Properties predicted by machine learning for known or invented materials (not calculations).

Calculations on W on Na's site in Na4WSe4S in P-1 with ML-r²SCAN with HSE06 band edges (remark: further charges may be stable) yield a transition level ε(1+/0) measured down from the CBM of 0.47 eV.